Estimated by a model fitted to DFT

compound; functional; remark; work of separation [J/m²]
TiAl3-type NbGa3(101)/cubic CdF2(111); surrogate r2SCAN+rVV10; this method failed a lab check: work of separation; 1.19
orthorhombic CoGe2(201)/cubic MgAl2O4(110); surrogate r2SCAN+rVV10; this method failed a lab check: work of separation; 0.89
antifluorite Na2O(110)/rhombohedral LaAlO3(10-14); surrogate r2SCAN+rVV10; -; 1.24
MoSi-terminated Mo3Si(001) with a Ce(001) overlayer; surrogate r2SCAN+rVV10; this method has passed no lab check, and failed one on pairs that react; 3.12
orthorhombic Mo2C(101)/rhombohedral Sr2NBr(0001); surrogate r2SCAN+rVV10; this method failed a lab check: work of separation; 0.7
tetragonal Sr2Nb5O9(001)/cubic ScSb(100); surrogate r2SCAN+rVV10; -; 1.46
cubic TiW(111) [bcc (111)]/D0a Cu3Al(100); surrogate r2SCAN+rVV10; -; 3.48
P6/mmm LaZn5(0001) on Pm-3m MgAg(110); surrogate r2SCAN+rVV10; -; 2.25
I4/mmm La2O2Te(101) on R-3c CaCO3(10-14); surrogate r2SCAN+rVV10; -; 0.73
body-centered cubic Ra(110)/rhombohedral RbLaO2(0001); surrogate r2SCAN+rVV10; this method failed a lab check: work of separation; 0.17
face-centered cubic Pb(111)/rutile-type RuO2(101); surrogate r2SCAN+rVV10; -; 1.17
P6/mmm ZrB2(10-11) on I41/amd Sn(100); surrogate r2SCAN+rVV10; -; 1.97
orthorhombic AlInN2(010) [wurtzite (10-10)]/monoclinic InNbO4(010); surrogate r2SCAN+rVV10; -; 2.19
Sn(100) on Y2Si2O7(111) (thortveitite structure); surrogate r2SCAN+rVV10; this method failed a lab check: a work of adhesion's change between two substrates; 0.54
cubic AuZn(100)/hexagonal BaAg5(10-10); surrogate r2SCAN+rVV10; -; 2.14
Ti-terminated Ti5Si3(0001) with a Bi(0001) overlayer; surrogate r2SCAN+rVV10; this method has passed no lab check, and failed one on pairs that react; 2